* amorphous Si52Al39Y9 oxynitride with 6% N: an ML model of a learned potential density 2.8 g/cm³
* rhombohedral Ag3Zr6Mg3Ge6Te17 in R-3m: ML-r2SCAN+rVV10 predicted band gap 0.0 eV
* orthorhombic Al5Rh3Y2 in Cmc2_1: ML-PBEsol with spin–orbit coupling resistivity at 300 K 59 μΩ cm
* monoclinic calcium samarium oxyborate (Ca4SmO(BO3)3) in Cm, calcium monovacancy (V_Ca): ML-r2SCAN with HSE06 band edges (remark: further charges may be stable; 4f levels left out) transition level above valence band (0/-1) 1.2 eV
* tetragonal GaAlPd6 in P4/mmm: ML-r2SCAN plasma frequency 4.9 eV
* orthorhombic Mo4Ag2Ni3MgO13 in Cmc2_1: ML-r2SCAN+U hole mass 6 m_e
* P21/c As2Se3(010) on I4/mmm Sr4P2O(001): ML-r2SCAN+rVV10 (remark: this method failed a lab check) work of separation 0.7 J/m²
* non-crystalline 50.8SiO2·45.6CaO·3.6Bi2O3: ML-r2SCAN+rVV10 (remark: a learned potential made the glass) Young's modulus 69 GPa